Estimates, from a fitted model

MgGe0.27Si0.73N2 features an ML-estimated band gap of 4.5 electron volts. NaBi0.05Y0.95Te4O10 features an ML-estimated band gap of 4.0 electron volts. CaY1.9Sc0.1S4 features an ML-estimated band gap of 3.0 electron volts. Ca2YInTe5 features an ML-estimated band gap of 1.7 electron volts. HfHg3(TeCl3)2 features an ML-estimated band gap of 2.7 electron volts. Bi2PbS0.2Te3.8 features an ML-estimated band gap of 0.12 electron volts. CsPbI1.24Br1.76 features an ML-estimated band gap of 2.2 electron volts. RbCu2Br3 features an ML-estimated band gap of 3.7 electron volts. ZnSbO2I features an ML-estimated band gap of 3.0 electron volts.